| Formula | Theory | Remark | Estimated Tauc-plot optical bandgap [eV] |
|---|---|---|---|
| glassy Zn18.8P9.6B8.4Al3.2O60.1 | ML-r2SCAN with HSE06's shift | a learned potential made the glass; this method failed a lab check | 4.67 |
| glassy Al20.7P13.8O65.5 | ML-r2SCAN with HSE06's shift | a learned potential made the glass; this method failed a lab check | 6.78 |
| amorphous Ga43Al31La17Cu9 oxynitride with 9% N | ML-r2SCAN with HSE06's shift | a learned potential made the glass; this method failed a lab check | 4.11 |
| glassy Si20.4B6.7P5Ta1.3O66.6 | ML-r2SCAN with HSE06's shift | a learned potential made the glass; this method failed a lab check | 6.31 |
| glassy aluminum-boron-sulfur (44 at.% Al, 21 at.% B and 35 at.% S) | ML-r2SCAN with HSE06's shift | a learned potential made the glass; this method failed a lab check | 2.38 |
| glassy indium-germanium-antimony-selenium (10 at.% In, 31 at.% Ge, 10 at.% Sb and 49 at.% Se) | ML-r2SCAN with HSE06's shift | a learned potential made the glass; this method failed a lab check | 0.71 |
| glassy germanium-tellurium-selenium (18 at.% Ge, 38 at.% Te and 44 at.% Se) | ML-r2SCAN with HSE06's shift | a learned potential made the glass; this method failed a lab check | 1.02 |
| glassy Al31.5Si5.8B1.6O61.2 | ML-r2SCAN with HSE06's shift | a learned potential made the glass; this method failed a lab check | 5.83 |
| glassy Si31.7Al6.5O38.9N22.9 | ML-r2SCAN with HSE06's shift | a learned potential made the glass; this method failed a lab check | 5.46 |
| glassy germanium-silicon-tellurium (35 at.% Ge, 36 at.% Si and 29 at.% Te) | ML-r2SCAN with HSE06's shift | a learned potential made the glass; this method failed a lab check | 0.63 |
| amorphous Te76B24 oxide | ML-r2SCAN with HSE06's shift | a learned potential made the glass; this method failed a lab check | 3.62 |
| glassy Hf19.2Al14.6Ca7.9O37.8N20.4 | ML-r2SCAN with HSE06's shift | a learned potential made the glass; this method failed a lab check | 3.86 |
| glassy germanium-silicon-tellurium-selenium (18 at.% Ge, 37 at.% Si, 37 at.% Te and 8 at.% Se) | ML-r2SCAN with HSE06's shift | a learned potential made the glass; this method failed a lab check | 0.92 |
| glassy silicon-selenium (57 at.% Si and 43 at.% Se) | ML-r2SCAN with HSE06's shift | a learned potential made the glass; this method failed a lab check | 1.81 |
| amorphous Hf74Pb22Al4 oxynitride with 42% N | ML-r2SCAN with HSE06's shift | a learned potential made the glass; this method failed a lab check | 2.96 |
| amorphous La54Hf33Ir13 oxide | ML-r2SCAN with HSE06's shift | a learned potential made the glass; this method failed a lab check | 4.08 |
| glassy Si21.1Sr18.4B5.4O27.5N27.5 | ML-r2SCAN with HSE06's shift | a learned potential made the glass; this method failed a lab check | 4.34 |
| amorphous Ag42Hf7Te41Se10 | ML-r2SCAN with HSE06's shift | a learned potential made the glass; this method failed a lab check | 0.98 |
| amorphous Hf69W18Al9Ta4 oxide | ML-r2SCAN with HSE06's shift | a learned potential made the glass; this method failed a lab check | 4.21 |
| glassy Al37.1Zn3.7O59.3 | ML-r2SCAN with HSE06's shift | a learned potential made the glass; this method failed a lab check | 4.99 |
| amorphous Si79Al21 oxynitride with 8% N | ML-r2SCAN with HSE06's shift | a learned potential made the glass; this method failed a lab check | 6.43 |
| glassy B21.4Zn9.9Al5.3Si4.5O58.9 | ML-r2SCAN with HSE06's shift | a learned potential made the glass; this method failed a lab check | 5.36 |
| amorphous Si64B20Y16 oxynitride with 17% N | ML-r2SCAN with HSE06's shift | a learned potential made the glass; this method failed a lab check | 5.56 |
| glassy germanium-arsenic-selenium (47 at.% Ge, 7 at.% As and 46 at.% Se) | ML-r2SCAN with HSE06's shift | a learned potential made the glass; this method failed a lab check | 0.81 |